Estimated by a model fitted to DFT

Q: What does ML-predicted r2SCAN give for Fe on interstitial sites in the +1 charge state in ZrSiO4 (I41/amd) (zircon-type)?
A: The migration barrier is 0.44 eV.

Task: estimate the ML-r2SCAN result for Au interstitial in charge state -1 in YOF (rhombohedral).
Answer: migration barrier 1.46 eV

Task: estimate the ML-estimated r2SCAN result for Ta interstitial in the +5 charge state in orthorhombic YF3.
Answer: migration barrier 2.56 eV

Q: What does surrogate r2SCAN give for the +1 state of mobile interstitial Au in BeO (P63mc) (wurtzite)?
A: The activation energy for migration is 0.75 eV.

Q: What does ML-r2SCAN give for substitutional Cd on the Hf sublattice diffusing with a Hf vacancy in the -6 charge state in HfO2 (P21/c) (monoclinic)?
A: The hopping barrier for long-range diffusion is 2.36 eV.

Task: estimate the ML-predicted HSE06 result for Sn_i, q = 0 in β-Ga2O3.
Answer: kinetic barrier to long-range diffusion 0.57 eV

Task: estimate the estimated r2SCAN result for Br on the Ti site paired with a Ti vacancy in C54 TiSi2.
Answer: kinetic barrier to long-range diffusion 3.76 eV

Q: What does ML-predicted r2SCAN give for vacancy-mediated C_Te (V_Te partner) in charge state 0 in zinc-blende ZnTe?
A: The migration barrier is 1.9 eV.